Estimates, from a fitted model

For each compound: ML-estimated optical dielectric constant; ML-estimated Debye temperature Θ_D [K]; ML-estimated coefficient of thermal expansion [10⁻⁶/K]; ML-estimated enthalpy of formation [eV/atom]
silver monohydride (space group Fm-3m), 7.7, 230, 25.5, 0.19
Ba3P7BrO19, 2.65, 360, 18.1, -2.8
CdS4Ag2Sn, 6.1, 200, 4.8, -0.43
Mg0.02Hg0.98S, 7.6, 140, 14.7, -0.28
Pb1.83Mg0.4Nb1.6O6.39, 5.7, 320, 7.6, -2.3
PrTlTeSe4, 9.9, 170, 16.3, -0.9
MoI6 (space group R-3), 9.0, 110, 33.4, -0.17
Bi3Cl9I3Rh, 5.1, 130, 25.4, -0.8
bromine(I) chloride, 4.34, 130, 50.4, -0.12
Ba4S2I6O7, 3.45, 150, 25.9, -2.1
H3RhC3N6, 3.94, 350, 19.2, 0.12
Cs3ErAlP3, 5.9, 160, 22.4, -0.9
Ge2Sb2Te4S, 32.2, 190, 17.4, -0.21
Ge2Sb2P4Se, 14.3, 250, 10.7, -0.13
Al0.33Ga0.67N (space group P63mc), 4.73, 690, 4.0, -1.0
CaYAgTe3, 8.1, 190, 15.3, -1.3
Fe0.6Cu0.4Cr2S4, 11.7, 380, 9.7, -0.8
Sr3WS5Br2, 4.58, 210, 18.0, -1.7
BaSn2Sb2, 22.1, 200, 14.7, -0.53
KFe(MoO4)2, 3.72, 290, 15.4, -2.0
Mg1.85Cd0.15Ge, 15.6, 430, 15.7, -0.33
Pb0.57Sn0.43Te, 39.3, 180, 21.2, -0.34
YN0.9As0.1, 8.9, 530, 9.1, -1.9
BaZrP2O8, 2.91, 410, 7.7, -3.2